These calculated values have been blurred a little, so none is exact

{"compound": "β-Ga2O3", "system": "1NN complex of Mg on the Ga sublattice with the In_Ga substitutional defect", "method": "approximate HSE06", "binding energy (positive if they attract) (between neutral defects) [eV]": 0.18}
{"compound": "4H-SiC", "space_group": "P63mc", "system": "complex of N at a C site and P substituting for C", "method": "approximate HSE06", "thermodynamic charge transition level (+2/+1) from the valence band [eV]": 2.7}